Surrogate-model predictions

| Crystal | Theory | Remark | Interfacial work of separation [J/m^2] |
|---|---|---|---|
| Pm-3m TiRe(100) on P63/mmc NbSe2(0001) | estimated r2SCAN+rVV10 | - | 2.78 |
| I4/m Ti5Se4(100) on Fd-3m YNi2(110) | estimated r2SCAN+rVV10 | - | 1.91 |
| cubic LaS(100) on a t-HfO2(001) substrate | estimated r2SCAN+rVV10 | this method failed a lab check: work of separation | 1.13 |
| cubic CaO(100) on a tetragonal RuIn3(101) substrate | estimated r2SCAN+rVV10 | - | 0.73 |
| La(001)/LaOCl(001) (matlockite structure) interface | estimated r2SCAN+rVV10 | this method failed a lab check: a work of adhesion's change between two substrates | 0.61 |
| orthorhombic KO(110) on a cubic BaTe(100) substrate | estimated r2SCAN+rVV10 | - | 0.63 |
| hexagonal WC(11-20) on an orthorhombic ScGe2(001) substrate | estimated r2SCAN+rVV10 | - | 3.2 |
| Pm-3m YPd3(100) on P-3m1 Ba5Ta4O15(0001) | estimated r2SCAN+rVV10 | this method failed a lab check: work of separation | 1.07 |
| hexagonal Nb3Te4(10-10) on a cubic ZrC(100) substrate | estimated r2SCAN+rVV10 | - | 1.51 |
| β-Co(111) on a CuAu-I-type MnPt(001) substrate | estimated r2SCAN+rVV10 | - | 4.44 |
| P4/mmm TiAl(001) on R-3m KHoS2(10-14) | estimated r2SCAN+rVV10 | this method failed a lab check: work of separation | 1.81 |
| cubic AlAs(110) on a trigonal BeF2(10-11) substrate | estimated r2SCAN+rVV10 | - | 0.53 |
| rutile-type IrO2(101) on a tetragonal CuAu(001) substrate | estimated r2SCAN+rVV10 | - | 2.69 |
| hexagonal Pd2Ge(10-10) on a tetragonal TiH2(101) substrate | estimated r2SCAN+rVV10 | - | 2.15 |
| FeB-type ZrGe(001) on a tetragonal La2O2Te(101) substrate | estimated r2SCAN+rVV10 | this method failed a lab check: work of separation | 1 |
| cubic Ta3Al2C(110) on a cubic Ge(110) substrate | estimated r2SCAN+rVV10 | this method failed a lab check: work of separation | 3.08 |